Estimated by a model fitted to DFT

Task: estimate the ML-r²SCAN+rVV10 result for P6₄22 TaSi₂(0001) on top of Pnma CaZrO₃(010) (remark: this method failed a lab check: work of separation).
Answer: work of separation 1.81 J/m²

Task: estimate the ML-r²SCAN+rVV10 result for Im3̄m V(100) on top of Cmcm ScGe(010).
Answer: work of separation 2.74 J/m²